Surrogate-model predictions for possibly hypothetical materials:

Formula	Theory	Remark	Result
Ge0.90625Si0.09375/Si heterojunction grown on MgS0.375Se0.625(001)	ML-HSE06 with spin–orbit coupling	this method failed a lab check	electron barrier from Si0.09375Ge0.90625 into Si -0.54 eV
amorphous In23Sb44Te26Se7	ML-r²SCAN+rVV10	a learned potential made the glass	density ρ 6.07 g/cm3